tetragonal cesium ditungstate (Cs2W2O7) [P-42m, #111]
functional: ML-r2SCAN meta-GGA
mean electron mass: 2.16 electron masses

monoclinic Ca2Hg2FeP3O12 [C2, #5]
functional: ML-r2SCAN+U
mean electron mass: 8.1 electron masses

triclinic Sn2Cs18As3Br3O18 [P-1, #2]
functional: ML-r2SCAN+rVV10
mean electron mass: 0.77 electron masses

monoclinic SbAsSe3 [C2, #5]
functional: ML-r2SCAN+rVV10
mean electron mass: 0.33 electron masses

LiPdPSe4 [P42/mnm]
functional: ML-r2SCAN+rVV10
mean electron mass: 0.59 electron masses

BaMgVO4(OH) [Pnma]
functional: ML-r2SCAN meta-GGA
mean electron mass: 5.4 electron masses

monoclinic Y2Gd2BaO7 [C2/c, #15]
functional: ML-r2SCAN meta-GGA
mean electron mass: 1.24 electron masses

monoclinic SnPaBr6 [C2/m, #12]
functional: ML-r2SCAN+rVV10
mean electron mass: 4.8 electron masses